HgZn2S3 (Cmc21, no. 36) | ML-r2SCAN+rVV10 and r2SCAN | hole–LO-phonon Fröhlich coupling αh: 1.30
Ag2ScBO4 (P-3m1) | ML-r2SCAN | hole–LO-phonon Fröhlich coupling αh: 2.64